ML estimates for known or invented materials

The neutral Va_O defect in Cd₂PaVO₆ (space group R3, no. 146) (O-rich) was studied in ML-DFT (r2SCAN), where its energy of formation equals 4.60 eV.
Within ML-r2SCAN+rVV10, the neutral Vac_Se defect in CdIn₄As₄Se (space group R3m, no. 160) (Se-rich) is found to have an energy of formation of 2.79 eV.
Within ML-DFT (r2SCAN), the neutral Vac_S defect in ordered BeTe₀.₆S₀.₄ (space group I4̄m2, no. 119) (S-rich) is found to have an energy of formation of 5.17 eV.
Within ML-DFT (r2SCAN), the neutral Vac_Si defect in ONbSi (space group P4/nmm, no. 129) (Si-rich) is found to have an energy of formation of 0.66 eV.
Within ML-DFT (r2SCAN), the neutral Vac_As defect in Be₈Sn₇GeAs₁₆ (space group I4̄, no. 82) (As-rich) is found to have an energy of formation of 2.10 eV.
The neutral Vac_Te defect in Hg₂SiTe₄ (space group I4̄, no. 82) (Te-rich) was studied in ML-r2SCAN+rVV10, where its energy of formation equals 1.55 eV.
The neutral Va_O defect in BaV₂O₆ (space group C2, no. 5) (O-rich) was studied in ML-DFT (r2SCAN), where its energy of formation equals 3.33 eV.
Within ML-DFT (r2SCAN), the neutral Vac_Mg defect in Mo₂AuMg₂ (space group P2₁/m, no. 11) (Mg-rich) is found to have an energy of formation of 1.53 eV.
The neutral Vac_Ru defect in Ru₂CrGa (space group F4̄3m, no. 216) (Ru-rich) was studied in ML-DFT (r2SCAN), where its energy of formation equals 1.21 eV.
The neutral Vac_S defect in RbLiS (space group Pnma, no. 62) (S-rich) was studied in ML-r2SCAN+rVV10, where its energy of formation equals 5.11 eV.
The neutral Vac_N defect in C₅H₄Br₂CuN (space group P2₁/c, no. 14) (N-rich) was studied in ML-DFT (r2SCAN), where its energy of formation equals 2.24 eV.
The neutral Vac_N defect in Zr₇Ta₂N₉ (space group Fm3̄m, no. 225) (N-rich) was studied in ML-DFT (r2SCAN), where its energy of formation equals 0.57 eV.
A neutral S vacancy in Mo3S (space group I-42m) (S-rich) was studied in ML-DFT (r2SCAN), where its energy of formation equals 2.36 eV.
The neutral Vac_O defect in DyO(NO₃) (space group Aem2, no. 39) (O-rich) was studied in ML-r2SCANh, where its energy of formation equals 1.14 eV.
The neutral Vac_Tb defect in Tb₂Rh₃Si₅ (space group C2/c, no. 15) (Tb-rich) was studied in ML-DFT (r2SCAN), where its energy of formation equals 4.24 eV.
Within ML-DFT (r2SCAN), the neutral Vac_Al defect in Al₂TeS₂ (space group I4₁md, no. 109) (Al-rich) is found to have an energy of formation of 4.55 eV.
Within ML-r2SCAN+rVV10, the neutral Vac_S defect in Cs₄NiP₂S₈ (space group P31c, no. 159) (S-rich) is found to have an energy of formation of 1.44 eV.
The neutral Vac_N defect in TiWN₃ (space group P2/m, no. 10) (N-rich) was studied in ML-r2SCAN+rVV10, where its energy of formation equals 1.44 eV.
The neutral Vac_Hf defect in ScHf₇Ni₈Ge₈ (space group F4̄3m, no. 216) (Hf-rich) was studied in ML-DFT (r2SCAN), where its energy of formation equals 3.94 eV.
Within ML-r2SCAN+rVV10, the neutral Vac_Sc defect in Sc₂Se₃ (space group R3̄c, no. 167) (Sc-rich) is found to have an energy of formation of 7.50 eV.
The neutral Vac_Ge defect in Zr₂Cu₃NiGe₄ (space group I4/mmm, no. 139) (Ge-rich) was studied in ML-DFT (r2SCAN), where its energy of formation equals 0.94 eV.
The neutral Vac_O defect in Na₂Ir₂O₇ (space group Fd3̄m, no. 227) (O-rich) was studied in ML-DFT (r2SCAN), where its energy of formation equals 0.53 eV.
Within ML-DFT (r2SCAN), the neutral Vac_Ta defect in Ta₂Cu₃ (space group Fdd2, no. 43) (Ta-rich) is found to have an energy of formation of 2.36 eV.
Within ML-DFT (r2SCAN), the neutral Vac_Sn defect in Sn₂MgGeTe₃Se (space group Cm, no. 8) (Sn-rich) is found to have an energy of formation of 0.27 eV.